Machine-learning estimates for possibly hypothetical materials (not first-principles results).

Calculations on trigonal YSiBO5 (space group P31, trigonal) with ML-r2SCAN meta-GGA yield a static relative permittivity of 10.4.
Calculations on orthorhombic tungstyl chloride (space group Cmcm, orthorhombic) with ML-r2SCAN and r2SCAN+rVV10 yield a static relative permittivity of 7.9.
With ML-r2SCAN+U and HSE06, we obtain for hexagonal Be2CrZnO6 (space group P6322, hexagonal) a static relative permittivity of 20.8.
Calculations on monoclinic OsSi2P4 (space group P21, monoclinic) with ML-r2SCAN meta-GGA yield a static relative permittivity of 17.4.